Machine-learning estimates for materials that may not exist

ML-r2SCAN meta-GGA predicts that Fe1 Nd5 Re3 Rh2 (F4̄3m) has an atomic volume of 22 Å³ per atom.

ML-r2SCAN meta-GGA gives V4W3Al (P4/mmm) an imaginary dielectric function ε2 (interband only) at 2 eV of 25.